Estimates from a network trained on simulations for known or invented materials (not first-principles results)

4H-SiC with an a-Nb0.9Hf0.1O2.45 overlayer by ML-r2SCAN with hybrid band edges (remark: a learned potential made the glass; this method failed a lab check) -> conduction-band offset (Nb0.9Hf0.1O2.45 minus 4H-SiC) -0.17 eV
Co2Be3Si (1 0 3) (P4mm) by ML-DFT (r2SCAN) -> work function 4.88 eV
Rb2FAl5Sb6 (P-4m2) by ML-DFT (r2SCAN) -> formation energy -0.62 eV atom⁻¹
Y4IrCd (F-43m) by ML-DFT (r2SCAN) -> incompressibility 66 GPa
Sc5As2 (C2/c) by ML-DFT (r2SCAN) -> formation energy -0.88 eV atom⁻¹
SrIrF6 (P1), at 300 kelvin by ML-r2SCAN+rVV10 -> κ_lat without phonon-isotope scattering 1.23 W/mK
Ca4ZnO6 (11-20) (R-3c) by ML-r2SCAN+rVV10 -> surface energy σ 1.00 J/m^2
largely disordered LaNi on amorphous Al2O3 by ML-DFT (r2SCAN) (remark: a learned potential made the glass; this method failed a lab check) -> effective workfunction Φ_eff 3.22 eV
InAs/In0.4375Al0.5625As0.375Sb0.625 heterojunction, strained to In0.9625Ga0.0375P (001) by ML-HSE06 with spin–orbit coupling (remark: this method failed a lab check) -> conduction-band offset (In0.4375Al0.5625As0.375Sb0.625 minus InAs) 1.06 eV
Er(0001) contact to Na2S3(110) (Cmc21), coincidence cell 2 by ML-r2SCAN+rVV10 with HSE06 band edges (remark: this method failed a lab check; 4f levels left out) -> φBn 1.10 eV
CaMo6Se8 (R-3) by ML-r2SCAN+rVV10 (remark: without LO-TO splitting) -> highest-frequency Γ mode without LO–TO splitting 316 cm-1
amorphous Al54Si25Y21 oxide by ML-DFT (r2SCAN) (remark: a learned potential made the glass) -> ΔEf -3.22 eV atom⁻¹
K3Na2InO4 (P21/c) by ML-DFT (r2SCAN) -> electronic part of the relative permittivity (εel) 2.91
PbNb2O6 (P1) by ML-r2SCAN+rVV10 -> electron effective mass 1.98 m_e
trithallium lead pentabromide (P41) by ML-r2SCAN+rVV10 -> hole effective mass 1.75 m_e
Mo5AlSi2 (I4/mcm), (112) surface by an ML model of the study of adsorption in HSE06+D4 (starting from r2SCAN's structures) -> HSE06-D4 adsorption energy of CO -2.75 eV
Zr3Ru2Si4 (C2/m) by ML-DFT (r2SCAN) -> estimated band-gap energy 0.00 eV
potassium metavanadate (P21/c) by ML-r2SCAN0 -> estimated band-gap energy 6.04 eV
Cd2ZnPuO6 (R3), point defect Cr_{Cd} by ML-r2SCAN with HSE06 band edges (remark: further charges may be stable) -> (1−/0) defect level above the top of the valence band 2.45 eV
C6H14Fe2N2O10P2 (P21/c) by ML-r2SCAN+rVV10 -> hole effective mass 11.8 m_e
BiRhWO6 (P-31c) by ML-DFT (r2SCAN) -> electron effective mass 0.93 m_e
HfGeO4(112)/Sr3BiN(100) by ML-r2SCAN+rVV10 with HSE06 band edges -> valence-band offset (HfGeO4 minus Sr3BiN) -4.13 eV
Sr3Hf2Zn3Ni3O13 (1 1 0) (Pmm2), from the bulk band edges by ML-hybrid DFT (HSE06) -> ionization energy 5.46 eV
Mg5Rh15B4 (P4/mmm) by ML-DFT (r2SCAN) -> shear elastic modulus 89 GPa